Estimates, from a fitted model

Columns: ML-estimated band gap [electron volts]; ML-estimated high-frequency dielectric constant
K0.1Cs1.9PdBr6: 1.57 4.60
Li0.02GeAg0.98PO4: 3.90 3.20
SBi2Br2O11: 3.92 4.00
Hf2Pd3S10: 1.26 9.3
ZnSb2Mo0.92W0.08O7: 3.26 4.28
Fe0.15Li2.85N: 1.83 5.0
K1 P1 Sr1: 1.33 5.8
CsPrCdS3: 3.08 4.78
I-43d Sr3S4: 2.56 4.92
Co0.97Ni0.03H4F2O2: 4.24 2.32
CuGaS0.4Se1.6: 1.84 7.4
P-1 RbFePHSe5: 1.63 5.5
K0.7Tl1.3SeS: 1.50 6.8
As1.92P0.08O3: 3.97 3.61
La1 Li1 O1 Se1: 3.62 5.1
Sr0.95Ca0.05Tm2O4: 5.51 3.78